Values estimated by a neural network for possibly hypothetical materials (not first-principles results):

Sn₂Al₂Mg (space group P4/mbm)
functional: ML-DFT-r2SCAN
average interband dielectric loss factor ε″ over the 800–2500 nm band: 63.6

La2Ir3PtAs4 (space group P-4m2)
functional: ML-DFT-r2SCAN
average interband dielectric loss factor ε″ over the 800–2500 nm band: 26.6